Calculated results with some random noise added

[approximate DFT-HSE06] 4H-carborundum, complex formed by a F-on-C substitution and a Ge-on-Si substitution (FC–GeSi): pair binding energy for Fermi level at the valence band maximum (positive = bound) = 0.21 eV